Approximate values: calculated results with some random noise added.

Question: For a vertical ZrSSe/MoSSe heterostructure of monolayers (remark: this method failed a lab check: barrier for holes), what is the valence band lineup (MoSSe measured from ZrSSe) in approximate r2SCAN+rVV10 with HSE06 band edges? Answer: 0.44 eV.
Property: valence band lineup (Cu<sub>2</sub>WS<sub>4</sub> measured from GeBi<sub>2</sub>Te<sub>4</sub>); system: GeBi2Te4 on Cu2WS4 (remark: this method failed a lab check: barrier for holes); approximate r2SCAN+rVV10 with HSE06 band edges value: about -0.68 eV.
We consider a vertical PtTe<sub>2</sub>/ZnPS<sub>3</sub> heterostructure of monolayers (remark: this method failed a lab check: barrier for holes), for which the approximate r2SCAN+rVV10 with HSE06 band edges valence band lineup (ZnPS<sub>3</sub> measured from PtTe<sub>2</sub>) is about -2.1 eV.
Result for a vertical SbI<sub>3</sub>/PbFI heterostructure of monolayers (remark: this method failed a lab check: barrier for holes), approximate r2SCAN+rVV10 with HSE06 band edges level, valence band lineup (PbFI measured from SbI<sub>3</sub>): -0.5 eV.
In the case of a vertical Bi<sub>2</sub>Te<sub>3</sub>/GeI<sub>2</sub> heterostructure of monolayers (remark: this method failed a lab check: barrier for holes), the valence band lineup (GeI<sub>2</sub> measured from Bi<sub>2</sub>Te<sub>3</sub>) from approximate r2SCAN+rVV10 with HSE06 band edges is about -0.6 eV.
For HgI2 on In2Se3-oct (remark: this method failed a lab check: barrier for holes), the approximate r2SCAN+rVV10 with HSE06 band edges valence band lineup (In<sub>2</sub>Se<sub>3</sub>-oct measured from HgI<sub>2</sub>) is about -0.64 eV.
The approximate r2SCAN+rVV10 with HSE06 band edges prediction for the valence band lineup (SnS measured from MgPSe<sub>3</sub>) of a vertical MgPSe<sub>3</sub>/SnS heterostructure of monolayers (remark: this method failed a lab check: barrier for holes) is about 1.6 eV.
The approximate r2SCAN+rVV10 with HSE06 band edges result for the valence band lineup (Sb<sub>2</sub>Te<sub>3</sub> measured from MoTe<sub>2</sub>) of a vertical MoTe<sub>2</sub>/Sb<sub>2</sub>Te<sub>3</sub> heterostructure of monolayers (remark: this method failed a lab check: barrier for holes) is about -0.5 eV.
Approximate r2SCAN+rVV10 with HSE06 band edges valence band lineup (MoSeS measured from Mo<sub>0.75</sub>W<sub>0.25</sub>Te<sub>2</sub>) for a vertical Mo<sub>0.75</sub>W<sub>0.25</sub>Te<sub>2</sub>/MoSeS heterostructure of monolayers (remark: this method failed a lab check: barrier for holes): -1.7 eV.
Result for a vertical CdPSe<sub>3</sub>/BiTeBr heterostructure of monolayers (remark: this method failed a lab check: barrier for holes), approximate r2SCAN+rVV10 with HSE06 band edges level, valence band lineup (BiTeBr measured from CdPSe<sub>3</sub>): about -0.19 eV.
For BN on MoTeS (remark: this method failed a lab check: barrier for holes), the valence band lineup (MoTeS measured from BN) at the approximate r2SCAN+rVV10 with HSE06 band edges level of theory is about 0.30 eV.
